Neural-network predictions for materials that may not exist

With ML-r2SCAN, we obtain for Zn2Hf3Sr4O12 in Aem2, #39 an electron DOS mass m_de of 0.48 m0. With ML-r2SCAN+rVV10, we obtain for In4CdAs4Se in R3m, #160 an electron DOS mass m_de of 0.048 m0. Calculations on Hg2CrBeYCaCl12 in Pca2_1, #29 with ML-r2SCAN+rVV10 yield an electron DOS mass m_de of 10.6 m0. Calculations on Al3OF5 in Amm2, #38 with ML-r2SCAN+U yield an electron DOS mass m_de of 0.73 m0. Calculations on Ba8Cr2SbTe3Se9 in P2/c with ML-r2SCAN+rVV10 yield an electron DOS mass m_de of 3.5 m0. Calculations on BaLaSbO5 in P212121 with ML-r2SCAN yield an electron DOS mass m_de of 0.53 m0. Calculations on Cs4Ru2OF10 in Pbca with ML-r2SCAN+rVV10 yield an electron DOS mass m_de of 23.9 m0. Calculations on TeS2 in R-3m, #166 with ML-r2SCAN+rVV10 yield an electron DOS mass m_de of 0.41 m0. Calculations on C8H11BO4 in P-1, #2 with ML-r2SCAN+rVV10 yield an electron DOS mass m_de of 5.5 m0. Calculations on GdSc3O4Br4 in P4mm, #99 with ML-r2SCAN yield an electron DOS mass m_de of 8.1 m0. Calculations on Ga4SrO7 in C2/c, #15 with ML-r2SCAN yield an electron DOS mass m_de of 0.36 m0. With ML-r2SCAN, we obtain for Ta2NpLa3N8 in P-3m1, #164 an electron DOS mass m_de of 4.5 m0.